Machine-learning estimates, not calculations

Formula  Space group  System  Method  Remark  Result
alpha-quartz SiO<sub>2</sub>  -  Sr-S pair (SrSi–SO)  surrogate HSE  -  E<sub>b</sub> for Fermi energy at mid-gap (isolated defects minus complex) 1.52 eV
4H-SiC  P63mc  Ge on Si's site next to Sb on Si's site  ML-estimated HSE  -  E<sub>b</sub> for Fermi energy at mid-gap (isolated defects minus complex) -0.07 eV
AlN  -  Te-Mn pair (TeN–MnAl)  surrogate HSE  shallow levels aren't counted  (+2/+3) charge transition level above the VBM 0.23 eV
tetragonal HfSiO<sub>4</sub>  I4<sub>1</sub>/amd, No. 141  N-As pair (N<sub>i</sub>–As<sub>O</sub>)  ML-estimated HSE  shallow levels aren't counted  (-2/-1) charge transition level below the CBM 3.05 eV
cubic diamond (C)  -  Na-Be pair (NaC–BeC)  ML-HSE  shallow levels aren't counted  (0/+1) charge transition level above the VBM 1.45 eV
2H-WSe<sub>2</sub>  P6<sub>3</sub>/mmc, No. 194  Co-Ti pair (Co<sub>i</sub>–Ti<sub>W</sub>)  ML-predicted HSE  -  E<sub>b</sub> for Ti<sub>W</sub><sup>-2</sup> + Co<sub>i</sub><sup>+1</sup> ⇌ (Ti<sub>W</sub>-Co<sub>i</sub>)<sup>-1</sup> (isolated defects minus complex) 1.03 eV
GaN  -  Y-Ca pair (YGa–CaGa)  ML-estimated HSE  -  E<sub>b</sub> for Ca<sub>Ga</sub><sup>0</sup> + Y<sub>Ga</sub><sup>0</sup> ⇌ (Ca<sub>Ga</sub>-Y<sub>Ga</sub>)<sup>0</sup> (isolated defects minus complex) -0.01 eV
monoclinic ZrO<sub>2</sub>  P2<sub>1</sub>/c, No. 14  Se-Ga pair (SeO–GaZr)  ML-predicted HSE  -  E<sub>b</sub> for Ga<sub>Zr</sub><sup>-1</sup> + Se<sub>O</sub><sup>+4</sup> ⇌ (Ga<sub>Zr</sub>-Se<sub>O</sub>)<sup>+3</sup> (isolated defects minus complex) 2.57 eV